Machine-learning estimates, not calculations

tetragonal SrGa₄(101) on top of cubic NaBr(100) / estimated r2SCAN+rVV10 (remark: this method failed a lab check: work of separation) / work of separation: 0.48 J/m²
t-HfO₂(001) on top of B3 BeTe(100) / estimated r2SCAN+rVV10 / work of separation: 1.13 J/m²
TaN-terminated Ta₂N(112̄1)/Ce(001) interface / estimated r2SCAN+rVV10 (remark: this method has passed no lab check, and failed one on pairs that react) / work of separation: 2.91 J/m²
orthorhombic TlAgTe(001) on top of trigonal ZrS₂(0001) / estimated r2SCAN+rVV10 / work of separation: 0.28 J/m²
Mn5Si3-type Ti₅Si₃(101̄0) on top of orthorhombic Sr₂SnS₄(100) / estimated r2SCAN+rVV10 (remark: this method failed a lab check: work of separation) / work of separation: 2.44 J/m²
CuPd(110) on PbF2(110) (fluorite structure) / estimated r2SCAN+rVV10 (remark: this method failed a lab check: a work of adhesion's change between two substrates) / work of separation: 0.73 J/m²
γ-Ni(110) on top of rhombohedral RbSmO₂(101̄4) / estimated r2SCAN+rVV10 (remark: this method failed a lab check: work of separation) / work of separation: 1.53 J/m²
F-43m GaSb(100) on Pa-3 ZnSe2(100) / estimated r2SCAN+rVV10 / work of separation: 1.18 J/m²